Task: estimate the ML-r2SCAN+rVV10 with HSE06 band edges result for monolayer MoSe2 on Tl(0001) (remark: this method failed a lab check).
Answer: φ<sub>Bn</sub> 0.36 eV

Task: estimate the ML-hybrid DFT (HSE06) result for Sr2Mn3V(AsO4)6 [P1].
Answer: estimated band-gap energy 2.53 eV

Q: What does ML-DFT (r2SCAN) give for the Pd<sub>2</sub>B/AlGaAs<sub>2</sub>(001) metal-semiconductor junction?
A: The interfacial energy γ is 0.58 J m⁻².

Task: estimate the ML-r2SCAN+rVV10 result for Ca<sub>2</sub>LaScGa<sub>4</sub>Si<sub>2</sub>O<sub>15</sub> [P-1].
Answer: modulus of elasticity in shear 56 GPa

Q: What does ML-DFT (r2SCAN) give for NiAs on GaN(0001)?
A: The interfacial energy γ is 1.54 J m⁻².

Q: What does ML-DD-RSH-CAM with spin-orbit coupling give for Na<sub>3</sub>YSc<sub>2</sub>S<sub>6</sub> [C2/m]?
A: The estimated band-gap energy is 3.57 eV.

Task: estimate the ML-r2SCAN+rVV10 with HSE06 band edges result for Zn(0001) on MgAl2O4(001) (spinel structure).
Answer: φ<sub>Bn</sub> 3.15 eV

Q: What does ML-DFT (r2SCAN) give for the (010) Ba<sub>2</sub>Sr<sub>4</sub>Hf<sub>3</sub>O<sub>10</sub>S<sub>2</sub> surface [Cmce]?
A: The ionisation energy is 5.22 eV.

Task: estimate the ML-DFT (r2SCAN) result for Be in Al at 750 K.
Answer: free energy of grain boundary segregation -0.37 eV

Q: What does ML-DFT (r2SCAN) give for a neutral Li vacancy in Li7VO6 [R3] (Li-rich)?
A: The formation energy is 3.82 eV.

Task: estimate the ML-DFT (PBEsol) result for Ba<sub>3</sub>Sc<sub>2</sub>Cr<sub>2</sub>As<sub>2</sub>S<sub>5</sub> [I4/mmm].
Answer: electrical resistivity at 300 K 89 μΩ cm

Task: estimate the ML-r2SCAN+rVV10 with HSE06 band edges result for a CaAg(111)/lanthanum fluoride selenide (0001) stack (remark: this method failed a lab check).
Answer: φ<sub>Bn</sub> -0.27 eV

Q: What does ML-DFT (r2SCAN) give for In<sub>0.7</sub>Zn<sub>0.16</sub>Sn<sub>0.14</sub>O<sub>1.49</sub> glass (remark: a learned potential made the glass)?
A: The zero-frequency dielectric constant is 15.8.

Q: What does ML-DFT (r2SCAN) give for amorphous Si63Mg37 oxide (remark: a learned potential made the glass)?
A: The estimated band gap including tail states is 4.35 eV.

Task: estimate the ML-r2SCAN+rVV10 result for SrTlSbTe [R3m] (remark: without LO-TO splitting).
Answer: highest Γ-point phonon frequency 144 cm-1

Task: estimate the ML-DFT (r2SCAN) result for Ga<sub>6</sub>NiPt<sub>5</sub> [Cmmm].
Answer: modulus of elasticity in shear 40.7 GPa